Estimated by a model fitted to DFT

Task: estimate the ML-predicted r2SCAN+rVV10 result for the trigonal Sb2Te(0001)/rhombohedral RbLuSe2(0001) interface (remark: this method failed a lab check: work of separation).
Answer: work of separation 0.3 J m⁻²

Task: estimate the ML-predicted r2SCAN+rVV10 result for Pm-3m TbMg(111) on Pbcn W2C(010).
Answer: work of separation 3.9 J m⁻²

Task: estimate the ML-predicted r2SCAN+rVV10 result for Fm-3m Co2FeSi(111) on P42/nmc Nb4O5(201).
Answer: work of separation 2.7 J m⁻²

Q: What does ML-predicted r2SCAN+rVV10 give for C2/m Ni3Sn4(20-1) on Fm-3m Ca(100)?
A: The work of separation is 2.1 J m⁻².